ML estimates for known or invented materials (not simulated directly)

- Sn2MnTaO6 [I4/mmm]: ML-r²SCAN+U log moment slope with log volume 0.16
- Tl3IrF6 [C2/m]: ML-r²SCAN+U log moment slope with log volume 0.06
- SrZnMn4S8 [I-4m2]: ML-r2SCAN meta-GGA log moment slope with log volume 0.38
- Fe7Au2 [P-31m]: ML-r2SCAN meta-GGA log moment slope with log volume 0.40